Surrogate-model predictions

Calculations on Fm-3m DyH2(111) on C2/c Cu6Sn5(100) with ML-predicted r2SCAN+rVV10 yield a work of separation (WoS) of 1.56 J m-2.
With ML-predicted r2SCAN+rVV10, we obtain for La(001) on RuB2(110) (ruthenium diboride structure) (remark: this method has passed no lab check, and failed one on pairs that react) an interfacial cleavage energy of 2.83 J m-2.